WSi2N4 monolayer/Ni(111)
functional: ML-r²SCAN+rVV10
unrelaxed work of separation: 0.51 J/m²

InSe monolayer/Pt(100)
functional: ML-r²SCAN+rVV10
unrelaxed work of separation: 1.39 J/m²

phosphorene monolayer/NbSe2
functional: ML-r²SCAN+rVV10
unrelaxed work of separation: 0.31 J/m²

MoSSe monolayer (S side down)/MoSi2(110)
functional: ML-r²SCAN+rVV10
unrelaxed work of separation: 1.01 J/m²

WSe2 monolayer/NbC(100)
functional: ML-r²SCAN+rVV10
unrelaxed work of separation: 0.57 J/m²

WSSe monolayer (Se side down)/NiAl(110)
functional: ML-r²SCAN+rVV10
unrelaxed work of separation: 0.45 J/m²

WSe2 monolayer/TaSe2
functional: ML-r²SCAN+rVV10
unrelaxed work of separation: 0.32 J/m²

monolayer MoSi2N4 on Mo(110)
functional: ML-r²SCAN+rVV10
unrelaxed work of separation: 0.87 J/m²

SnO monolayer/Pd(100)
functional: ML-r²SCAN+rVV10
unrelaxed work of separation: 2.52 J/m²

MoSSe monolayer (S side down)/RhTe2
functional: ML-r²SCAN+rVV10
unrelaxed work of separation: 0.32 J/m²

Bi2Se3 monolayer/Au(111)
functional: ML-r²SCAN+rVV10
unrelaxed work of separation: 0.64 J/m²

InSe monolayer/MoSi2(110)
functional: ML-r²SCAN+rVV10
unrelaxed work of separation: 0.79 J/m²

monolayer GeSe on HfSiS
functional: ML-r²SCAN+rVV10
unrelaxed work of separation: 0.36 J/m²

BiOCl monolayer/graphite
functional: ML-r²SCAN+rVV10
unrelaxed work of separation: 0.25 J/m²

SnS monolayer/Cr(110)
functional: ML-r²SCAN+rVV10
unrelaxed work of separation: 4.24 J/m²

monolayer Bi2Se3 on Mo(111)
functional: ML-r²SCAN+rVV10
unrelaxed work of separation: 4.45 J/m²